Output of a DFT surrogate for materials that may not exist (not simulated directly)

Task: estimate the ML-r2SCAN result for MgZnGaAl (#51).
Answer: T_Debye 319 K

Task: estimate the ML-r²SCAN and HSE06 result for SrCrTeO6 (#5).
Answer: refractive index 1.93

Task: estimate the ML-r²SCAN+rVV10 result for Ge2S3Br3O24 (P21/c).
Answer: centroid of the phonon DOS 465 cm-1

Task: estimate the ML-r2SCAN result for Ac7LaS12 (P3).
Answer: polaron binding energy for electrons 83 meV

Q: What does ML-r²SCAN with spin–orbit coupling give for SrSmCuS3 (#62) (remark: 4f levels left out)?
A: The r²SCAN bandgap including SOC is 1.37 eV.

Task: estimate the ML-r2SCAN result for YPd2Bi (Fm-3m).
Answer: intensity reflection coefficient at 550 nm 53.8 %

Q: What does ML-r²SCAN with spin–orbit coupling give for KBa(NH2)3 (#14)?
A: The valence-band spin-splitting constant is 0.0000 eV Å.

Q: What does ML-r²SCANh give for Ra2Sb6Te9P16 (#2)?
A: The mean atomic volume is 29.2 Å³ per atom.